| crystal | space group | case | theory | remark | result |
|---|---|---|---|---|---|
| Ga3ScO6 | R-3 | point defect Zr_Sc, at the allowed chemical potentials that minimize its formation energy | ML-r²SCAN with HSE06 band edges | further charges may be stable | formation energy (charge -1, Fermi level at VBM) 7.1 eV |
| Fe4AgSe7F | P1 | - | ML-DFT (r2SCAN) | - | σ_abs/V for a small spherical nanoparticle in water at λ = 400–700 nm 16 μm²/μm³ |
| CGeO4 | Pmma | - | ML-hybrid DFT (HSE06) | - | estimated minimum vertical gap between the valence and conduction bands 4.9 eV |
| KAu4S3 | P4/mmm | - | ML-DFT (r2SCAN) | - | reflectance at the local minimum of the reflection spectrum 20 % |
| CrGa17Cu21Pd19 | P-1 | - | ML-DFT (r2SCAN) | - | real dielectric function ε1(633 nm) -8 |
| Ca2Co3NiSb4 | P-1 | - | ML-DFT (r2SCAN) | - | F_vib(200 K) 2 meV/atom |
| KNiPS4 | Pna21 | - | ML-r²SCAN+U shifted to the HSE06 gap | - | estimated offset of the absorption onset above the band gap 0.12 eV |
| YCrIO6 | P-31c | - | ML-r²SCAN+U shifted to the HSE06 gap | - | νd 18 |